## ZnMn2O4 (zinc manganese oxide) [I41/amd, No. 141]
ML-r2SCAN results
Young's modulus of elasticity: 168 GPa

## MgCr3Co2Pd6S12 [R3m, No. 160]
ML-r2SCAN results
Young's modulus of elasticity: 74 GPa

## Pd3GaAs8 [Ibca, No. 73]
ML-r2SCAN results
Young's modulus of elasticity: 113 GPa

## Zr3Se4 [C2/m, No. 12]
ML-r2SCAN results
Young's modulus of elasticity: 105 GPa

## Mg13Au3 [P4/ncc, No. 130]
ML-r2SCAN results
Young's modulus of elasticity: 59 GPa

## Si3AuC [I4/mcm, No. 140]
ML-r2SCAN results
Young's modulus of elasticity: 169 GPa

## Ca2MgAs2 [Cmc21]
ML-r2SCAN+rVV10 results
Young's modulus of elasticity: 78 GPa

## BeGaSiN3 [C222]
ML-r2SCAN results
Young's modulus of elasticity: 375 GPa

## RbLa4InCr2Se2 [R-3m, No. 166]
ML-r2SCAN+rVV10 results
Young's modulus of elasticity: 55 GPa

## ordered Mg1.75Zn0.25ZrO4 [Cmc21, No. 36]
ML-r2SCAN results
Young's modulus of elasticity: 212 GPa

## CeHo3S6 [P21/m, No. 11]
ML-r2SCAN results
Young's modulus of elasticity: 96 GPa

## Hf2NdZn6 [P1, No. 1]
ML-r2SCAN results
Young's modulus of elasticity: 127 GPa

## ordered Zn0.6Cd0.4O2 [P-1, No. 2]
ML-r2SCAN results
Young's modulus of elasticity: 94 GPa

## AlSnTe2 [I4/mcm, No. 140]
ML-r2SCAN+rVV10 results
Young's modulus of elasticity: 31.6 GPa

## Nb2Ni3Si [P4/nmm, No. 129]
ML-r2SCAN results
Young's modulus of elasticity: 297 GPa

## BaLa2Sb2 [P4/mbm, No. 127]
ML-r2SCAN+rVV10 results
Young's modulus of elasticity: 67 GPa